NbSi2 on a diamond (111) substrate was studied in ML-r2SCAN, where its γ_int equals 3.59 J/m².

Within ML-r2SCAN, La2Sn5 on an AlGaN2 (0001) substrate is found to have a γ_int of 0.95 J/m².

Within ML-r2SCAN, NiSb on a GaP (100) substrate is found to have a γ_int of 0.96 J/m².

Au2Ga on an AlN (000-1) substrate was studied in ML-r2SCAN, where its γ_int equals 1.32 J/m².

Pd2B on a ZnSe (001) substrate was studied in ML-r2SCAN, where its γ_int equals 0.91 J/m².

Hf3Si2 on a GaN (000-1) substrate was studied in ML-r2SCAN, where its γ_int equals 0.03 J/m².

PtGe on an InAlP2 (001) substrate was studied in ML-r2SCAN, where its γ_int equals 0.64 J/m².

Within ML-r2SCAN, VGe2 on Si(001), with segregated Te is found to have a γ_int of 1.19 J/m².

AuCu on a Si (100) substrate was studied in ML-r2SCAN, where its γ_int equals 0.63 J/m².

TiCu2Al on a GaP (100) substrate was studied in ML-r2SCAN, where its γ_int equals 0.76 J/m².

Within ML-r2SCAN, Zr3In on a GaP (110) substrate is found to have a γ_int of -0.66 J/m².

ScZn12 on a Si (100) substrate was studied in ML-r2SCAN, where its γ_int equals 0.94 J/m².

Within ML-r2SCAN, NbB on a ZnS (001) substrate is found to have a γ_int of 1.29 J/m².

Sr5Si3 on ZnS(110) was studied in ML-r2SCAN, where its γ_int equals -1.47 J/m².

Within ML-r2SCAN, AuPb2 on a Cd2SeTe (001) substrate is found to have a γ_int of 0.34 J/m².

Within ML-r2SCAN, RhAs on an AlGaN2 (10-10) substrate is found to have a γ_int of 1.89 J/m².